Surrogate-model predictions for possibly hypothetical materials (not first-principles results).

W2Ni2Ga13Ca2 in Pmma, orthorhombic was studied in ML-r²SCAN, where its density equals 7.53 g/cm³. Within ML-r²SCAN, Ga14Cr32Ca7Sr7N17 in P1, triclinic is found to have a density of 5.27 g/cm³.